Formula  Symmetry  System  Method  Remark  Result
amorphous As29Sb16Ge8Te47  -  -  ML-r²SCAN with HSE06's shift  a learned potential made the glass; this method failed a lab check  predicted Tauc optical gap 0.6 eV
La₃Sn₇/α-Ga₂O₃(0001) metal-semiconductor junction  -  -  ML-r²SCAN with HSE06 band edges  this method failed a lab check  electron Schottky barrier 0.5 eV
AgAlTi₂O₆  Cmmm  -  ML-DFT (r2SCAN)  -  electron effective mass 1.7 m₀
Ca9C2Sb2Ru  P-3m1  -  ML-DFT (r2SCAN)  -  predicted band gap 0.0 eV
CaTaNbGa5Mo6  Pmn21  -  ML-DFT (r2SCAN)  -  shear modulus G 81 GPa
R3m NiS(022̄1) contact to P6/mmm Li₃N(101̄0)  -  -  ML-r²SCAN+rVV10 with HSE06 band edges  this method failed a lab check  electron Schottky barrier 1.1 eV
BaCe₂Ta₂O₉  Cmc2₁  Sn_Ce  an ML model of the study of a defect (r²SCAN, against HSE06's band edges)  further charges may be stable  energy of formation of the defect with the Fermi energy at the gap centre, in the growth limit that favours it 1.2 eV
Sr₃Zn₂Ge₃  Cmcm  neutral V_Ge, germanium-rich environment  ML-DFT (r2SCAN)  -  formation energy 1.7 eV
LiLaMg₂  Fm3̄m  -  ML-DFT (r2SCAN)  -  ωp 3.1 eV
SrLaSb₂Au₃S₅  P4̄  V_S  ML-hybrid DFT (HSE06)  further charges may be stable  trap level Et − Ev (0/−) 1.4 eV
BiSiTe₃  P3̄1m  Te_Bi  ML-hybrid DFT (HSE06)  further charges may be stable  trap level Et − Ev (0/−) 0.7 eV
interface of In₀.₄₃₇₅Al₀.₅₆₂₅As₀.₂₅P₀.₇₅ with GaAs₁₋ₓPₓ (x = 0.5), pseudomorphic on GaAs(001)  -  -  ML-HSE06+SOC  this method failed a lab check  VBO (In₀.₄₃₇₅Al₀.₅₆₂₅As₀.₂₅P₀.₇₅ − GaAs₀.₅P₀.₅) -0.5 eV
Ca₁₂Hf₃Sn₄S₂N₄  Pmma  -  ML-DFT (r2SCAN)  -  shear modulus G 45 GPa
SrHfO3  Cmcm  (101) surface, from the bulk band edges  ML-hybrid DFT (HSE06)  -  IP 6.7 eV
AgWIn₂₆P₂₆  R3m  -  ML-r²SCAN+rVV10  -  bulk modulus K 69 GPa
Bi₄O₄IBr₃  P4mm  -  ML-hybrid DFT (HSE06)  -  predicted band gap 2.4 eV